Estimates for ideal, clean interfaces

With ML-r2SCAN+rVV10, we obtain for cubic SrTiO$_{3}$ (100) with a tetragonal Cr$_{5}$B$_{3}$ (001) overlayer (remark: this method failed a lab check: work of separation) an interface separation energy of 4 J m⁻².

Calculations on hexagonal Ta$_{5}$N$_{6}$ (0001) with a hexagonal Ti (10$\bar{1}$1) overlayer with ML-r2SCAN+rVV10 yield an interface separation energy of 5.4 J m⁻².

Calculations on La (111) on a Ta$_{2}$O$_{5}$ (100) substrate with ML-r2SCAN+rVV10 (remark: this method failed a lab check: a work of adhesion's change between two substrates) yield a work of interfacial separation per unit area of 1.7 J m⁻².

With ML-r2SCAN+rVV10, we obtain for cubic PmPo (100) with a cubic NbN (100) overlayer an interface separation energy of 1.6 J m⁻².

With ML-r2SCAN+rVV10, we obtain for Pnma Ir3Si4(100) on P21/c MoO2(100) an interface separation energy of 2.1 J m⁻².

Calculations on Pm-3m LaPb3(100) on I41md NbAs(103) with ML-r2SCAN+rVV10 yield an interface separation energy of 1.6 J m⁻².

With ML-r2SCAN+rVV10, we obtain for orthorhombic YScO$_{3}$ (001) with a cubic KMgH$_{3}$ (110) overlayer an interface separation energy of 2 J m⁻².

With ML-r2SCAN+rVV10, we obtain for hexagonal Co (10$\bar{1}$1) with an orthorhombic Cu$_{2}$SnTe$_{3}$ (010) overlayer an interface separation energy of 1.8 J m⁻².

Calculations on Pd (001) on an IrO$_{2}$ (100) substrate with ML-r2SCAN+rVV10 (remark: this method has passed no lab check, and failed one on pairs that react) yield a work of interfacial separation per unit area of 2.5 J m⁻².

Calculations on trigonal GeO$_{2}$ (10$\bar{1}$0) with an orthorhombic SrCO$_{3}$ (001) overlayer with ML-r2SCAN+rVV10 yield an interface separation energy of 1 J m⁻².

With ML-r2SCAN+rVV10, we obtain for cubic ZnRh$_{2}$O$_{4}$ (110) with an orthorhombic Cu$_{2}$GeTe$_{3}$ (010) overlayer (remark: this method failed a lab check: work of separation) an interface separation energy of 1.4 J m⁻².

With ML-r2SCAN+rVV10, we obtain for cubic VRh$_{3}$ (110) with an orthorhombic Pd$_{3}$S (111) overlayer an interface separation energy of 4.2 J m⁻².